# Estimates from a network trained on simulations for materials that may not exist (not first-principles results)

- Ca3Mg2Cr2N7 (#2): ML-GW (G0W0@r2SCAN) predicted electronic band gap 1.44 eV
- Sc6As5Te (C2/m), (131) surface: ML-r²SCAN γ_surf 0.65 J/m2
- Rb4HgSe3 (#9): ML-r²SCAN E_form -1.08 eV atom⁻¹
- TaMn3Ni12 (#123): ML-r²SCAN unscreened plasma frequency 3.31 eV